Estimates, from a fitted model

Columns: ML-estimated rigidity modulus [GPa]; ML-estimated compression modulus [gigapascals]
LaNiGe5 43.1 90
Ca3MnB2C6 58 100
Ti0.96In0.04 46.0 100
Eu4Sc2O9 68 150
CaLuO3 63 120
Cr3N2 149 270
P63/mmc Zr2C0.25O0.75S 79 160
Ti2NIr (No. 194) 117 260